Estimated by a model fitted to DFT

ML-estimated r²SCAN+rVV10 gives titanium trialuminide (112) with a tantalum phosphide (001) overlayer a work of separation W$_{sep}$ of 4.49 J m⁻². ML-estimated r²SCAN+rVV10 predicts that Pbcn FeAl3Si2(100) on Im-3m Mo(110) has a work of separation W$_{sep}$ of 3.84 J m⁻².